Predictions of a model fitted to DFT for possibly hypothetical materials

With ML-r2SCAN+rVV10, we obtain for the TiSi2(010) [Cmcm]/Pd(110) interface, fit 2 (remark: this method failed a lab check) a separation work of 4.73 J m-2.